# Approximate values from a learned model (not calculations)

1. Ga5TiC6 (010) surface (space group C2/m, #12): an ML model of the study of adsorption in HSE06+D4 (starting from r²SCAN's structures) energy of adsorption of oxygen from D4-corrected HSE06 -0.1 eV